ML estimates for materials that may not exist.

When KAgTa2Si4O14 (Pc) is calculated with ML-r²SCAN, the electronic permittivity is 3.1.
We ran ML-HSE on orthorhombic KSiH₃ (Pnma) and found that its electronic permittivity is 3.4.
When monoclinic LaMg₂TaO₆ (P2₁) is calculated with ML-PBEsol+U, the electronic permittivity is 4.3.
We ran ML-r²SCAN on triclinic NaScHBP₂O₉ (P-1) and found that its electronic permittivity by r2SCAN is 2.7.
When monoclinic ordered AuBSe₁.₅S₀.₅ (C2) is calculated with ML-HSE, the electronic permittivity is 9.
When MgGe3O6 (Cm) is calculated with ML-r2SCAN+U and HSE06, the electronic permittivity is 3.6.
We ran ML-HSE on monoclinic NaRa₂IO₆ (P2₁/c) and found that its electronic permittivity is 3.3.
When hexagonal BaGa₂O₄ (P6₃) is calculated with ML-r2SCANh, the electronic permittivity is 3.1.